Estimates from a network trained on simulations for real and hypothetical materials.

KGdSn₂N₄ in I-4 | ML-DFT-HSE06 | estimated VBM–CBM gap 2.10 eV
Y₉Ti₁₂Fe₂Ni₁₆Rh₃ in P4/mmm | ML-DFT-r2SCAN | modulus of rigidity (G) 44.8 GPa